{"compound": "ordered K1.5Na0.5BeF4", "space_group": "P-3m1", "method": "ML-HSE06", "high-frequency dielectric constant": 1.87}
{"compound": "ordered GaSb0.25As0.75", "space_group": "P-43m", "system": "magnesium at the gallium position", "method": "ML-DD-RSH-CAM", "remark": "further charges may be stable", "trap level Et − Ev (0/-) [eV]": 0.01}
{"compound": "β-Al1.5In0.25Ga0.25O3/β-Al0.75Ga1.25O3 heterojunction on β-Al0.5Ga1.5O3(001)", "method": "an ML model of a dielectric-dependent hybrid + SOC", "remark": "this method failed a lab check", "electron barrier from the first layer into the second layer [eV]": -0.22}
{"compound": "tetragonal ZnSb2O6(100)/InSe(0001) [P63/mmc]", "method": "ML-r²SCAN+rVV10", "remark": "this method failed a lab check", "work of separation per unit area [J/m^2]": 0.26}